Machine-learning estimates, not calculations

Vacancy-mediated Nb diffusion on the Si sublattice in 4H-SiC (1- charge state) was studied in estimated r²SCAN, where its migration barrier equals 4.62 eV. Within ML-predicted r²SCAN, Hfᵢ migration in GaAs (2+ charge state) is found to have a migration barrier of 1.67 eV. Au migration by the interstitial mechanism in Si (Fd-3m) (diamond-cubic, charge -1) was studied in estimated HSE, where its migration barrier equals 0.69 eV. Within ML-estimated HSE, Pdᵢ migration in tetragonal ZrO₂ (4+ charge state) is found to have a migration barrier of 2.61 eV. Sᵢ migration in InP (2+ charge state) was studied in ML-HSE, where its migration barrier equals 1.31 eV. Vacancy-mediated C diffusion on the Zn sublattice in ZnO (neutral charge state) was studied in ML-r²SCAN, where its migration barrier equals 2.56 eV. Vacancy-mediated Li diffusion on the Y sublattice in bixbyite Y₂O₃ (5- charge state) was studied in surrogate r²SCAN, where its migration barrier equals 1.99 eV. Within ML-estimated r²SCAN, Mn migration by the vacancy mechanism in TiO2 (P42/mnm) (rutile, on Ti's site, paired with a vacancy of Ti, charge -3) is found to have a migration barrier of 2.07 eV.